Learned estimates of DFT results for real and hypothetical materials:

1. Zr₄CoNiSb₄ (Pmc2₁): ML-r2SCAN rigidity modulus 59 GPa